ML-r²SCAN shifted to the HSE06 gap gives Ag2SnV2O8 [No. 147] an index of refraction at 589 nm of 2.12.
ML-r²SCAN shifted to the HSE06 gap predicts that PbMn(BO3)2 [R-3] has an index of refraction at 589 nm of 2.29.